Task: estimate the ML-HSE06 result for Cl on Se's site in Cu2CdGeSe4 (I-42m) (remark: further charges may be stable).
Answer: (+1/0) charge transition level below the CBM 0.00 eV